However they are worded, all statements below give machine-learned estimates of the named method's results, not calculations or measurements. Some random noise has been added.

The ML-predicted HSE06 value of the binding energy E_b (neutral defects, positive if bound) for the complex formed by a Pd interstitial and a Cl interstitial in 2H-WS2 (No. 194) is 1.3 eV.
For reference, the ML-predicted r²SCAN interfacial work of separation (both surfaces relaxed, impurity retained by the one that binds it more strongly) for the Bi(0001)-on-W-terminated W2B(001) (CuAl2 structure) interface carrying a sheet density of 2.4e14 carbon atoms per cm² (remark: not checked against measurements) is 1.58 J m-2.
For the interface between Tl(0001) and BaWO4(001) (scheelite structure) containing 4.8e14 atoms/cm² of chlorine (remark: this method failed a lab check: a work of adhesion's change between two substrates), the relaxed separation work at the ML-predicted r²SCAN+rVV10 level of theory is about 0.5 J m-2.
With ML-predicted HSE06, the Eb for neutral pair from neutral constituents (isolated defects minus complex) for a calcium atom occupying a silicon lattice site neighboring a tantalum interstitial defect in zinc-blende SiGe (F-43m, an ordered alloy) is 2.1 eV.
ML-predicted r²SCAN predicts the segregation energy (dopant energy at the best interface site minus that inside the semiconductor) for PdSi on Si(110) with arsenic substituting for Si at the interface (remark: an idealized interface) to be -0.8 eV.
What does ML-predicted HSE06 give for the pair stabilization energy (energy saved by combining two neutral defects into a neutral complex) of the H_Se substitutional defect as a nearest neighbour of ruthenium at a site normally held by Mo in MoSe2 monolayer? about 1.0 eV.
The ML-predicted r²SCAN+rVV10 functional places the relaxed film-substrate work of separation for Hf-terminated SrHfO3(010) (orthorhombic perovskite structure) coated with TiAl(101), with a sheet density of 1.0e15 magnesium atoms per cm² at the boundary (remark: this method failed a lab check: a work of adhesion's change between two substrates) at 1.2 J m-2.
The ML-predicted HSE06 number for the binding energy (neutral defects, > 0 is attractive) of a vanadium interstitial complexed with a Mo interstitial in zinc-blende ZnS is 3.02 eV.
